These calculated values have been blurred a little, so none is exact

Calculations on the (S_O–Ge_Si) defect complex in α-quartz silicon dioxide with approximate HSE06 hybrid DFT (remark: the host may rearrange around Ge_Si–S_O(-2)) yield a charge-state transition level (−/2−) referenced to the VBM of 7.07 eV.
Calculations on the (C_O–Ba_Hf) defect complex in baddeleyite-type hafnium dioxide with approximate HSE06 hybrid DFT (remark: Ba_Hf–C_O(-2) has rearranged away from the named sites; the host may rearrange around Ba_Hf–C_O(-2)) yield a charge-state transition level (2−/4−) referenced to the VBM of 5.04 eV.
With approximate HSE06 hybrid DFT, we obtain for C on Al's site next to a vacancy of Al in alpha-Al2O3 (space group R-3c) (remark: C_Al–v_Al(-3) may not be converged; C_Al–v_Al(-4) may not be converged) a charge-state transition level (3−/4−) referenced to the VBM of 6.66 eV.
Calculations on the (V_Ga–Sn_Ga) defect complex in gallium(III) nitride with approximate HSE06 hybrid DFT yield a charge-state transition level (+/0) referenced to the VBM of 0.58 eV.
Calculations on the (V_Si–Bi_Si) defect complex in silicon with approximate HSE06 hybrid DFT (remark: at or just beyond a band edge in HSE06) yield a charge-state transition level (2+/+) referenced to the VBM of -0.21 eV.
With approximate HSE06 hybrid DFT, we obtain for P_In in indium(III) phosphide a charge-state transition level (2+/+) referenced to the VBM of 1.09 eV.
Calculations on the (V_O–Al_Si) defect complex in hafnium orthosilicate (space group I41/amd) with approximate HSE06 hybrid DFT yield a charge-state transition level (0/−) referenced to the VBM of 4.23 eV.
With approximate HSE06 hybrid DFT, we obtain for B on C's site next to a vacancy of C in C (space group Fd-3m) (remark: B_C–v_C(-3) may not be converged) a charge-state transition level (2−/3−) referenced to the VBM of 4.91 eV.